# Predictions of a model fitted to DFT

Compound, Symmetry, System, Functional, Remark, Result
Ba2Sn8I, P-1, -, ML-r²SCAN, -, ωp 2.9 eV
"Pnma Ni2Si(101) on Fm-3m CaF2(110), fit 2", -, -, ML-r2SCAN+rVV10, this method failed a lab check, interfacial work of separation 0.7 J m-2
filled skutterudite ThOs4P12, -, "(411) facet, from the bulk band edges", ML-r²SCAN, -, E_vac − E_VBM 4.5 eV
(H3O)HgF3, R3c, -, ML-r²SCAN, -, bulk elastic modulus 51 GPa
Pd3Ag2, R-3m, "Ag and Pd on each other's sites, charge: 0", ML-r²SCAN, -, swap energy ΔE_swap for two nearby atoms 0.0 eV
CoPdPtIn, P-3m1, -, ML-r²SCAN, -, enthalpy of formation -0.3 eV per atom
Th4In3Sb3SeS, P4, -, ML-HSE06, -, predicted VBM–CBM gap 0.0 eV
CaSrGe, Pnma, "(001) facet, from the bulk band edges", ML-HSE06, -, E_vac − E_VBM 2.6 eV
NaSc7Zr2As10, R3m, -, ML-LDA, -, predicted VBM–CBM gap 0.0 eV
Zn3AlAsS3, R3m, -, ML-HSE06, -, optical permittivity ε_opt 5.9
Ba3SiO, Imma, oxygen vacancy defect (Vac_O), ML-HSE06, further charges may be stable, trap level Et − Ev (1+/0) 0.3 eV
CaY7Hf8Sb8, P4/mmm, -, ML-r²SCAN, -, bulk elastic modulus 81 GPa